These calculated values have been blurred a little, so none is exact.

For the In0.5Al0.5As/In0.5Ga0.5As(001) heterostructure with an interfacial As atom replaced by C (1.44×10¹⁴ cm⁻²), we find the approximate DFT (r2SCAN) E_seg (relative to bulk In0.5Ga0.5As) to be about -0.2 eV.
For substitutional Bi on Ge or Si sites at the Si/Si0.75Ge0.25(001) heterointerface (1.66×10¹⁴ cm⁻²) (remark: the alloy is an ordered stand-in), the interfacial segregation energy (Si bulk reference) at the approximate hybrid DFT (HSE06) level of theory is about 0.02 eV.
With approximate DFT (r2SCAN), the E_seg (relative to bulk InP) for interfacial Bi occupying As or P lattice sites in the In0.5Ga0.5As/InP(001) heterostructure (1.43×10¹⁴ cm⁻²) is -0.08 eV.
Approximate DFT (r2SCAN) predicts the E_seg (relative to bulk In0.5Ga0.5As) for the In0.5Al0.5As/In0.5Ga0.5As(001) heterostructure with an interfacial As atom replaced by C (0.72×10¹⁴ cm⁻²) to be about -0.23 eV.
If you need the E_seg (relative to bulk AlN) for the AlN/GaN(0001) heterostructure with an interfacial N atom replaced by P (2.85×10¹⁴ cm⁻²), approximate DFT (r2SCAN) gives about -1.56 eV.
Using approximate DFT (r2SCAN), we find that the E_seg (relative to bulk In0.25Ga0.75As) for interfacial Mg occupying Ga or In lattice sites in the In0.25Ga0.75As/GaAs(001) heterostructure (1.56×10¹⁴ cm⁻²) is 0.00 eV.
Method: approximate DFT (r2SCAN); property: E_seg (relative to bulk AlAs); structure: Cl_i at the AlAs/GaAs(001) heterointerface (1.56×10¹⁴ cm⁻²); value: about 0.02 eV.
With approximate DFT (r2SCAN), the E_seg (relative to bulk InP) for Mn in place of Ga or In at the interface of In0.5Ga0.5As on InP(001) (1.43×10¹⁴ per cm²) is -0.1 eV.
Result for H as an interstitial at the interface of In0.25Ga0.75N on GaN(0001) (2.85×10¹⁴ per cm²), approximate hybrid DFT (HSE06) level, E_seg (relative to bulk GaN): -0.58 eV.
For reference, the approximate DFT (r2SCAN) E_seg (relative to bulk AlAs) for interfacial Cd occupying Al or Ga lattice sites in the AlAs/GaAs(001) heterostructure (0.78×10¹⁴ cm⁻²) is about -0.21 eV.
[approximate DFT (r2SCAN)] The E_seg (relative to bulk GaAs) for interfacial Fe occupying Ga or In lattice sites in the In0.5Ga0.5P/GaAs(001) heterostructure (1.56×10¹⁴ cm⁻²) is -0.1 eV.
The approximate hybrid DFT (HSE06) functional places the interfacial segregation energy (Ge bulk reference) for substitutional Bi on Ge or Si sites at the Ge/Si0.25Ge0.75(001) interface (1.59×10¹⁴ cm⁻²) (remark: the alloy is an ordered stand-in) at 0.0 eV.
For substitutional Bi on Ge or Si sites at the Ge/Si0.25Ge0.75(001) interface (1.59×10¹⁴ cm⁻²) (remark: the alloy is an ordered stand-in), the E_seg (relative to bulk Si0.25Ge0.75) at the approximate hybrid DFT (HSE06) level of theory is 0.09 eV.
We consider a substitutional Be impurity (Ge or Si site) at the Si0.5Ge0.5-on-Si(110) interface (1.19×10¹⁴ cm⁻²) (remark: the alloy is an ordered stand-in), for which the approximate hybrid DFT (HSE06) interfacial segregation energy (Si bulk reference) is -0.70 eV.
The value we adopt for the approximate DFT (r2SCAN) interfacial segregation energy (Si bulk reference) of Pb in place of Ge or Si at the interface of Si0.75Ge0.25 on Si(110) (0.6×10¹⁴ per cm²) (remark: the alloy is an ordered stand-in) is about 0.0 eV.
Q: What is the approximate DFT (r2SCAN) E_seg (relative to bulk AlAs) for Bi in place of As at the interface of AlAs on GaAs(001) (1.56×10¹⁴ per cm²)? A: about -0.44 eV.
Q: What is the approximate DFT (r2SCAN) E_seg (relative to bulk In0.5Al0.5As) for interfacial Te occupying As or P lattice sites in the In0.5Al0.5As/InP(001) heterostructure (0.72×10¹⁴ cm⁻²)? A: -0.2 eV.
